Properties predicted by machine learning (not calculations)

a-La0.8Al0.2O1.5 on a 1L MoS2 substrate
functional: ML-r2SCAN with hybrid band edges
remark: a learned potential made the glass; this method failed a lab check
conduction band offset (La0.8Al0.2O1.5 relative to MoS2): 3.73 eV